{"compound": "ZnTaMo3O8", "space_group": "Cmm2", "method": "ML-r2SCAN+U, with HSE06's ε∞", "static dielectric constant": 13.6}
{"compound": "S4SiZn2(110) slab", "space_group": "P4_2/mbc", "method": "ML-r2SCAN+rVV10", "surface energy per unit area [J m-2]": 0.54}
{"compound": "non-crystalline Hf–La–Al–O (17.9 at.% Hf, 12.8 at.% La, 5.8 at.% Al and 63.6 at.% O)", "method": "ML-r2SCAN", "remark": "a learned potential made the glass", "static k value": 19.8}
{"compound": "non-crystalline SiN:H (16 at.% Si, 61 at.% N and 23 at.% H, 2.476 g/cc)", "method": "ML-r2SCAN+rVV10", "remark": "a learned potential made the glass", "E_form [eV per atom]": -0.48}
{"compound": "junction between β-(Al0.125Ga0.875)2O3 and β-Ga2O3, pseudomorphic on β-Al1.25Ga0.75O3(010)", "method": "an ML model of a dielectric-dependent hybrid with spin–orbit coupling", "remark": "this method failed a lab check", "valence band lineup (β-Al0.25Ga1.75O3 measured from β-Ga2O3) [eV]": 0.04}
{"compound": "Fd-3m YPt2(111) on Immm Sr2PdO3(001)", "method": "ML-r2SCAN+rVV10", "remark": "this method failed a lab check", "work of interfacial separation [J m-2]": 2.13}
{"compound": "GeRb3Te3", "space_group": "C2/m", "method": "ML-r2SCAN", "bulk modulus B [GPa]": 14.2}
{"compound": "As8S9", "space_group": "P2/c", "system": "H(i)", "method": "an ML model of the study of a defect (r2SCAN+rVV10, against HSE06's band edges)", "remark": "further charges may be stable", "defect formation energy for a midgap Fermi level, minimized over the allowed atomic chemical potentials [eV]": 1.35}
{"compound": "C12H12CaCl2As4", "space_group": "P-1", "method": "ML-r2SCAN+rVV10", "mh* [m_0]": 6.3}
{"compound": "Ca4N4Si", "space_group": "P2_1/c", "system": "Ho(Ca)", "method": "ML-HSE06", "remark": "further charges may be stable; 4f levels left out", "charge-state transition level (+1/0) referenced to the VBM [eV]": 2.43}
{"compound": "As2Co3Te(001) slab", "space_group": "Immm", "method": "ML-r2SCAN", "work function [eV]": 4.71}
{"compound": "TiV2MoO10", "space_group": "Pc", "method": "ML-r2SCAN", "static dielectric constant": 32.6}
{"compound": "CdSSi", "space_group": "P4/nmm", "system": "interchange of one Si atom and one Cd atom, charge: 0", "method": "ML-r2SCAN", "close anti-site pair energy [eV]": 2.00}
{"compound": "Ag2Hg2In3Mg2NaS10", "space_group": "C222", "system": "neutral V(Ag), Ag-rich", "method": "ML-r2SCAN", "ΔEf [eV]": 1.38}
{"compound": "AsRhS", "space_group": "P2_13", "method": "ML-HSE06", "formation energy per atom [eV per atom]": -0.82}
{"compound": "Al20Li4O31", "space_group": "R3", "method": "ML-r2SCAN", "electron effective mass m* [m_0]": 0.86}
{"compound": "CrGe2Hf", "space_group": "Pbam", "method": "ML-r2SCAN", "bulk modulus B [GPa]": 117}
{"compound": "CdBe3Te4", "space_group": "P-43m", "system": "(210) surface", "method": "ML-r2SCAN", "surface energy per unit area [J m-2]": 0.51}
{"compound": "VTe", "space_group": "Cmcm", "system": "Te and V on each other's sites, charge: 0", "method": "ML-r2SCAN", "close anti-site pair energy [eV]": 6.41}
{"compound": "Hg4RhTb3", "space_group": "P4/mmm", "method": "ML-r2SCAN+rVV10", "formation energy per atom [eV per atom]": -0.56}
{"compound": "H28C30O9", "space_group": "P-1", "method": "ML-HSE06", "static dielectric constant": 3.84}
{"compound": "ScAg2Sb", "space_group": "P4/mmm", "method": "ML-r2SCAN", "G [GPa]": 29.6}
{"compound": "ClF3RbSb", "space_group": "Pbca", "method": "ML-G0W0 with spin-orbit coupling", "estimated band gap [eV]": 7.25}
{"compound": "Au2Mn(001) slab", "space_group": "I4/mmm", "method": "ML-r2SCAN", "work function [eV]": 4.74}
{"compound": "CdPSeY", "space_group": "Imm2", "method": "ML-r2SCAN+rVV10, without spin-orbit coupling, over all directions", "electron effective mass m* [m_0]": 0.45}
{"compound": "PtBi2/SiGe (100) stack", "method": "ML-r2SCAN with HSE06 band edges", "remark": "this method failed a lab check", "n-type barrier height [eV]": 0.81}
{"compound": "La4Se3Zr", "space_group": "Pm-3m", "method": "ML-r2SCAN+rVV10", "estimated band gap [eV]": 0.00}
{"compound": "BiMgNa", "space_group": "P4/nmm", "method": "ML-r2SCAN+rVV10", "electron effective mass m* [m_0]": 0.089}
{"compound": "NbCr2/3C-SiC (110) stack", "method": "ML-r2SCAN with HSE06 band edges", "remark": "this method failed a lab check", "n-type barrier height [eV]": 0.42}
{"compound": "Cu2MoO5", "space_group": "P21", "method": "ML-r2SCAN", "static dielectric constant": 9.7}
{"compound": "W4H12N2S2Ra", "space_group": "C2/c", "method": "ML-r2SCAN+rVV10", "mh* [m_0]": 2.77}
{"compound": "AlSb/In0.8125Al0.1875P on GaSb(001)", "method": "ML-HSE06 with spin–orbit coupling", "remark": "this method failed a lab check", "valence band lineup (AlSb measured from In0.8125Al0.1875P) [eV]": 0.48}